H_i in Mg2HgCdSe4 in I-42m, tetragonal was studied in an ML model of the study of a defect (r2SCAN+rVV10, against HSE06's band edges) (remark: further charges may be stable), where its ΔE_f of the defect at midgap under optimal growth conditions for its formation equals 1.23 eV.
S_As in BaGe(AsO4)2 in C2/m, monoclinic (in the growth that favours it most) was studied in ML-r2SCAN with HSE06 band edges (remark: further charges may be stable), where its formation energy ΔE_f with the Fermi level at the center of the bandgap equals 0.08 eV.
Within ML-r2SCAN with HSE06 band edges, O_As in CoAs3 in Im-3, cubic (in the growth that favours it most) (remark: further charges may be stable) is found to have a formation energy ΔE_f with the Fermi level at the center of the bandgap of 2.04 eV.
Ag_S in Ge2InBS4 in I-4, tetragonal (in the growth that favours it most) was studied in ML-r2SCAN with HSE06 band edges (remark: further charges may be stable), where its formation energy ΔE_f with the Fermi level at the center of the bandgap equals 1.61 eV.
Mg_Cu in CuAl3P2Se2 in P-4m2, tetragonal (in the growth that favours it most) was studied in ML-r2SCAN with HSE06 band edges (remark: further charges may be stable), where its formation energy ΔE_f with the Fermi level at the center of the bandgap equals 0.58 eV.
Se on Pd's site in BaPdSeO6 in P-6c2 (in the growth that favours it most) was studied in ML-r2SCAN with HSE06 band edges (remark: further charges may be stable), where its formation energy ΔE_f with the Fermi level at the center of the bandgap equals 0.67 eV.
Within ML-r2SCAN with HSE06 band edges, V on Ca's site in Ca2Ge in Pnma (in the growth that favours it most) (remark: further charges may be stable) is found to have a formation energy ΔE_f with the Fermi level at the center of the bandgap of 1.26 eV.
Within an ML model of the study of a defect (r2SCAN, against HSE06's band edges), Rh on Ge's site in MgIn2GeN4 in I-42m (remark: further charges may be stable) is found to have a ΔE_f of the defect at midgap under optimal growth conditions for its formation of 3.98 eV.
S_Sr in SrMnS2 in P2_1/c, monoclinic (in the growth that favours it most) was studied in ML-r2SCAN with HSE06 band edges (remark: further charges may be stable), where its formation energy ΔE_f with the Fermi level at the center of the bandgap equals 1.52 eV.
Within ML-r2SCAN with HSE06 band edges, V_O in LiScP2O7 in P2_1, monoclinic (in the growth that favours it most) (remark: further charges may be stable) is found to have a formation energy ΔE_f with the Fermi level at the center of the bandgap of 1.28 eV.
Within ML-r2SCAN with HSE06 band edges, Sb_Te in Sr3Te2O9 in P6_3/mmc, hexagonal (in the growth that favours it most) (remark: further charges may be stable) is found to have a formation energy ΔE_f with the Fermi level at the center of the bandgap of 1.04 eV.
Within ML-r2SCAN with HSE06 band edges, Ge_Ga in ordered In0.125Ga0.875As in F-43m, cubic (in the growth that favours it most) (remark: further charges may be stable) is found to have a formation energy ΔE_f with the Fermi level at the center of the bandgap of 0.18 eV.
B_Te in TeSO4 in Cc, monoclinic was studied in an ML model of the study of a defect (r2SCAN, against HSE06's band edges) (remark: further charges may be stable), where its ΔE_f of the defect at midgap under optimal growth conditions for its formation equals 1.81 eV.
Within an ML model of the study of a defect (r2SCAN, against HSE06's band edges), Ni on Sn's site in SrHfSnS5 in P21/c (remark: further charges may be stable) is found to have a ΔE_f of the defect at midgap under optimal growth conditions for its formation of 1.45 eV.
Interstitial H in PbSnTe2 in R-3m was studied in an ML model of the study of a defect (r2SCAN+rVV10, against HSE06's band edges) (remark: further charges may be stable), where its ΔE_f of the defect at midgap under optimal growth conditions for its formation equals 1.74 eV.
Interstitial F in Cs3CaSn2Br9 in Ima2 was studied in an ML model of the study of a defect (r2SCAN+rVV10, against HSE06's band edges) (remark: further charges may be stable), where its ΔE_f of the defect at midgap under optimal growth conditions for its formation equals -0.07 eV.